Estimates, from a fitted model

# ML-estimated out-of-plane lattice constant [Angstrom]
Ti₂SiC MAX phase, 13.54
tetragonal Ru₄RbO₈ (I4/m, tetragonal), 6.08
tetragonal FeNdGe (P4/nmm, tetragonal), 7.05
In0.91Pb0.09 (I4/mmm), 5.005
rhombohedral Sb₁₀S₃ (R3̄m, rhombohedral), 26.12
rhombohedral GdNi₀.₉Pd₂.₁Al₉ (R32, rhombohedral), 15.85
Rb2AgDyCl6 (I4/mmm), 12.72
Co3Al2S2 (R-3m), 12.28
MoHBr (P4/nmm), 8.41
hexagonal Pb₅Ru₃Ga₁₆ (P6₃cm, hexagonal), 8.22
tetragonal FeEuAsO (P4/nmm, tetragonal), 9.57
Ag2CaSnSe4 (I-42m), 10.00
hexagonal BiSr₃O (P6₃/mmc, hexagonal), 10.53
tetragonal ordered Sn₀.₅Ge₀.₅O₂ (I4₁/amd, tetragonal), 5.75
tetragonal HoPS₄ (I4₁/acd, tetragonal), 12.83
tetragonal Rb₁.₃K₀.₇NiO₂ (I4/mmm, tetragonal), 13.84
hexagonal Ti₁.₉₃V₁.₀₇AlC₂ (P6₃/mmc, hexagonal), 16.68
tetragonal Er₂Sr₃O₅Br₂ (I4/mmm, tetragonal), 20.33
rhombohedral V₃Ca₄NaS₁₂ (R3c, rhombohedral), 13.79
tetragonal Hf₂NaSrF₁₁ (I4/m, tetragonal), 11.60
tetragonal Sr₂AsH₄F₁₃ (P4₃22, tetragonal), 10.23
hexagonal Zr₅Al₁.₄Si₁.₆ (P6₃/mcm, hexagonal), 5.12
tetragonal B₁₀Gd₃Ni₂₉Si₄ (P4/nmm, tetragonal), 6.65
EuZn3SiN4 (I41/a), 7.65